These calculated values have been blurred a little, so none is exact.

When the F interstitial at the interface between Si0.5Ge0.5 and the Si(001) substrate (1.69×10¹⁴/cm²) (remark: the alloy is an ordered stand-in) is treated with approximate hybrid DFT (HSE06), the E_seg (relative to bulk Si0.5Ge0.5) is -0.06 eV.
The E_seg (relative to bulk Si0.5Ge0.5) for O as an interstitial at the interface of Si0.5Ge0.5 on Si(001) (1.69×10¹⁴ per cm²) (remark: the alloy is an ordered stand-in), according to approximate DFT (r2SCAN), is 0.04 eV.
With approximate DFT (r2SCAN), the E_seg (relative to bulk Si0.75Ge0.25) for Pb in place of Ge or Si at the interface of Si0.75Ge0.25 on Si(110) (0.6×10¹⁴ per cm²) (remark: the alloy is an ordered stand-in) is about 0.03 eV.
At the approximate DFT (r2SCAN) level, the interface segregation energy E_seg with respect to bulk Ge for F as an interstitial at the interface of Ge on Si(001) (0.84×10¹⁴ per cm²) is 0.0 eV.
In the approximate DFT (r2SCAN) description of Sn_Ga or Sn_In at the In0.25Ga0.75As/GaAs(001) interface (0.78×10¹⁴/cm²), the E_seg (relative to bulk GaAs) is -0.1 eV.
In the case of In_Al or In_Ga at the AlAs/GaAs(001) interface (1.56×10¹⁴/cm²), the E_seg (relative to bulk GaAs) from approximate DFT (r2SCAN) is about -0.01 eV.
Evaluating the E_seg (relative to bulk GaN) for Mg_Al or Mg_Ga at the Al0.25Ga0.75N/GaN(0001) interface (2.85×10¹⁴/cm²) with approximate hybrid DFT (HSE06) gives 0.0 eV.
Based on approximate hybrid DFT (HSE06), the interface segregation energy E_seg with respect to bulk Si for Bi in place of Ge or Si at the interface of Ge on Si(110) (1.59×10¹⁴ per cm²) is estimated at about -0.02 eV.
Method: approximate DFT (r2SCAN); property: interface segregation energy E_seg with respect to bulk Ge; structure: the Ge/Si(001) heterostructure with an interfacial Ge or Si atom replaced by Bi (0.84×10¹⁴/cm²); value: about -0.1 eV.
Approximate DFT (r2SCAN) interface segregation energy E_seg with respect to bulk Si for the O interstitial at the interface between Si0.5Ge0.5 and the Si(111) substrate (1.95×10¹⁴/cm²) (remark: the alloy is an ordered stand-in): about -0.3 eV.
With the approximate DFT (r2SCAN) functional, the interface segregation energy E_seg with respect to bulk Si for Mg incorporated on Ge or Si sites at the boundary between the Si0.75Ge0.25 layer and the underlying Si(001) (0.84×10¹⁴/cm²) (remark: the alloy is an ordered stand-in) works out to -0.24 eV.
Going by approximate DFT (r2SCAN), the E_seg (relative to bulk GaAs) for the AlAs/GaAs(001) heterojunction with an interfacial Se_As defect (1.56×10¹⁴/cm²) should be -0.11 eV.
Property: interface segregation energy E_seg with respect to bulk Ge; system: substitutional Te on Ge or Si sites at the Ge/Si0.25Ge0.75(001) interface (0.79×10¹⁴/cm²) (remark: the alloy is an ordered stand-in); approximate DFT (r2SCAN) value: about 0.03 eV.
The approximate hybrid DFT (HSE06) functional places the interface segregation energy E_seg with respect to bulk Si for Cu as an interstitial at the interface of GaP on Si(001) (1.69×10¹⁴ per cm²) at -0.02 eV.
Property: E_seg (relative to bulk GaAs); system: the AlAs/GaAs(001) heterojunction with an interfacial Se_As defect (1.56×10¹⁴/cm²); approximate DFT (r2SCAN) value: -0.13 eV.
With approximate DFT (r2SCAN), the interface segregation energy E_seg with respect to bulk Ge for Sn in place of Ge or Si at the interface of Ge on Si0.25Ge0.75(001) (0.79×10¹⁴ per cm²) (remark: the alloy is an ordered stand-in) is -0.01 eV.
